Estimated by a model fitted to DFT

* CuAu (101)–Y2O3 (110) interface: ML-estimated r²SCAN+rVV10 (remark: this method failed a lab check: a work of adhesion's change between two substrates) work of separation 1.04 J/m²
* P4/mmm TaRu (111)/I41/amd Mg2NF (001) interface: ML-estimated r²SCAN+rVV10 (remark: this method failed a lab check: work of separation) work of separation 2.59 J/m²
* Pm-3m TbHg (100)/I41/a CaMoO4 (001) interface: ML-estimated r²SCAN+rVV10 (remark: this method failed a lab check: work of separation) work of separation 2.51 J/m²
* Rh (001)–B-ended Ta2B (001) interface: ML-estimated r²SCAN+rVV10 (remark: this method has passed no lab check, and failed one on pairs that react) work of separation 5.63 J/m²
* Fm-3m Cu (111)/P-3m1 SrZn2As2 (0001) interface: ML-estimated r²SCAN+rVV10 (remark: this method failed a lab check: work of separation) work of separation 1.58 J/m²
* Fd-3m ScNi2(110) on Im-3m Nb(100): ML-estimated r²SCAN+rVV10 work of separation 4.64 J/m²
* F-43m ErAuSn (110)/Fm-3m Na2O (110) interface: ML-estimated r²SCAN+rVV10 work of separation 1.61 J/m²
* P6/mmm LaGa2 (0001)/P21/c LaVO4 (001) interface: ML-estimated r²SCAN+rVV10 (remark: this method failed a lab check: work of separation) work of separation 1.83 J/m²
* Pm-3m HfIr3 (100)/R-3 La4Ti3O12 (10-14) interface: ML-estimated r²SCAN+rVV10 (remark: this method failed a lab check: work of separation) work of separation 1.8 J/m²
* Fm-3m LaTe(100) on P63/mmc CuS(0001): ML-estimated r²SCAN+rVV10 work of separation 2.27 J/m²
* Im-3m V (100)/Pm-3m NdZn (110) interface: ML-estimated r²SCAN+rVV10 work of separation 2.9 J/m²
* P63/mmc Nd (0001)/Fm-3m InTe (110) interface: ML-estimated r²SCAN+rVV10 work of separation 1.85 J/m²